Surrogate-model predictions for materials that may not exist.

Compound	Space group	Case	Method	Remark	Result
a-Hf0.69Mg0.31Ox	-	-	ML-r²SCAN	a learned potential made the glass	static k value 17
CaH2(011) (Pnma) with an Al(111) (Fm-3m) overlayer	-	-	ML-r2SCAN+rVV10 with HSE06 band edges	this method failed a lab check	n-type barrier height 1.2 eV
AgAsO4Zn	P21/c	(010) face, from the bulk band edges	ML-HSE06	-	VBM depth below vacuum 7.6 eV
AuInTe	P63/mmc	(11-23) face	ML-r2SCAN+rVV10	-	E_surf 0.4 J/m²
FeO4Sr	P21/c	native O interstitial	ML-r2SCAN with HSE06 band edges	further charges may be stable	(+/0) CTL above the VBM 1.2 eV
NiAl(110)–single-layer Sb2Te3 interface	-	-	ML-r2SCAN+rVV10	-	ideal work of separation (unrelaxed) 1.0 J/m²
HfPd3 on AlN(0001)	-	-	ML-r2SCAN with HSE06 band edges	this method failed a lab check	n-type barrier height 2.8 eV
TlCl	Fm-3m	-	ML-r²SCAN	without LO-TO splitting	maximum zone-center phonon frequency (no LO-TO splitting) 112 cm⁻¹
Bi3Ca4IrPd3	P-42m	-	ML-r²SCAN	-	Drude plasma frequency 3.2 eV
N2Nd4Se3	P422	Nd-on-N antisite defect	ML-r2SCAN with HSE06 band edges	further charges may be stable; 4f levels left out	(0/−) CTL above the VBM 2.2 eV
amorphous Pt48Fe28Al24	-	-	ML-r²SCAN	a learned potential made the glass	ΔE_form -0.5 eV/atom
B2O4Zn	Fd-3m	-	ML-r2SCAN+rVV10	-	shear modulus G 117 GPa
AlNTeZn	Pmc21	(010) face, from the bulk band edges	ML-r²SCAN	-	VBM depth below vacuum 5.1 eV
Al2BeCu2Se8Zn3	P-4	interstitial H atom	an ML model of the study of a defect (r2SCAN+rVV10, against HSE06's band edges)	further charges may be stable	defect formation energy for a midgap Fermi level, minimized over the allowed atomic chemical potentials 1.9 eV
Al2Co3Hf	P-3m1	(11-20) face	ML-r²SCAN	-	E_surf 2.3 J/m²
Ti3InW2N9	R-3m	neutral N vacancy, N-rich	ML-r²SCAN	-	defect formation enthalpy ΔHf 0.5 eV
amorphous Al62La30Ta8 oxide	-	-	an ML model of a learned potential	-	volumetric mass density 4.7 g/cm³
I4/m Zr5Te4(100) on P-4m2 InGaSb2(112) [zincblende (110)]	-	-	ML-r2SCAN+rVV10 with HSE06 band edges	this method failed a lab check	n-type barrier height 0.1 eV
VBa gate electrode on a-HfSiO4	-	-	ML-r²SCAN	a learned potential made the glass	work of separation W_sep without relaxation 2.4 J/m²
film of WIr3 on β-Ga2O3(100)	-	-	ML-r²SCAN	-	interface energy 2.8 J/m²
BaO2(001) (I4/mmm) with an In(101) (I4/mmm) overlayer	-	-	ML-r2SCAN+rVV10 with HSE06 band edges	this method failed a lab check	n-type barrier height 1.8 eV
a-GeO/GaN stack	-	-	ML-r2SCAN with hybrid band edges	a learned potential made the glass; this method failed a lab check	electron barrier height 1.3 eV
Pm-3n V3Sn(100) on F-43m BP(110)	-	-	ML-r2SCAN+rVV10	this method failed a lab check	interface separation energy 3.2 J/m²
a-N0.43Hf0.37H0.2 (ρ = 2.744 g/cm³)	-	-	ML-r²SCAN	a learned potential made the glass	static k value 19
Sr4SnAs4	P-43n	-	ML-r2SCANh	-	electronic contribution to the dielectric constant 8
a-Sr0.74In0.26Ox	-	-	ML-r2SCAN with HSE06's shift	a learned potential made the glass; this method failed a lab check	estimated Tauc optical gap 3.1 eV
Ca3Cu3O12Sc4	I4/mcm	-	ML-r2SCAN+U	-	E_f -2.9 eV/atom
junction between InxGa1−xAs (x = 0.9375) and InxAl1−xAs (x = 0.8125), (001) orientation, at the in-plane lattice constant of GaAs	-	-	ML-HSE06 + SOC	this method failed a lab check	conduction band offset ΔEc (positive if lower in In0.9375Ga0.0625As) 0.3 eV
Ba5Cl3Cr2F28P3	R3m	-	ML-r2SCAN+U	without LO-TO splitting	maximum zone-center phonon frequency (no LO-TO splitting) 905 cm⁻¹
Mg2Se4Si	Pnma	Mg-site Hf	ML-DD-RSH-CAM	further charges may be stable	(0/−) CTL above the VBM 3.4 eV
Nb(110) in contact with BaO(001)	-	-	ML-r2SCAN+rVV10 with HSE06 band edges	-	n-type barrier height -0.1 eV
a-Si0.5C0.42O0.08 (ρ = 2.454 g/cm³)	-	-	ML-r²SCAN	a learned potential made the glass	static k value 11